Learned estimates of DFT results for materials that may not exist (not calculations).

Crystal, Symmetry, System, Method, Ionization potential [eV]
K3WN3, Cmcm, (023) surface, ML-r²SCAN, 2.08